Estimates for ideal, clean interfaces

Crystal & Theory & Remark & Interface separation energy [J/m²] \\
\hline
Pt3Si (10-1) on a Gd3BiO3 (100) substrate & ML-estimated r2SCAN+rVV10 & this method failed a lab check: work of separation & 2.2 \\
Fm-3m TbAs(100) on P-421c Pd4Se(110) & ML-estimated r2SCAN+rVV10 & - & 2.4 \\
CoAl (110) on a Ca2Ge (001) substrate & ML-estimated r2SCAN+rVV10 & this method failed a lab check: work of separation & 1.7 \\
HfRu (110) on an orthorhombic BaTiO3 (010) substrate & ML-estimated r2SCAN+rVV10 & this method failed a lab check: work of separation & 2.3 \\
P-421c Pd4S(110) on P63mc InN(10-10) & ML-estimated r2SCAN+rVV10 & this method failed a lab check: work of separation & 2.6 \\
AlGaN2 (100) [wurtzite (11-20)] on a Cr2O3 (01-12) substrate & ML-estimated r2SCAN+rVV10 & - & 3.7 \\
Pm-3m HfIr3(100) on F-43m ZnSe(110) & ML-estimated r2SCAN+rVV10 & this method failed a lab check: work of separation & 2.2 \\
Ni3Se2 (10-11) on an InBi (001) substrate & ML-estimated r2SCAN+rVV10 & - & 0.6 \\